According to ML-DFT-r2SCAN, Ru3Co3P2Ge (space group P-62m) has a spontaneous magnetization of 0.33 T. At the ML-r2SCAN+U level, V3Fe2Bi10O25 (space group Aem2) shows a spontaneous magnetization of 0.00 T.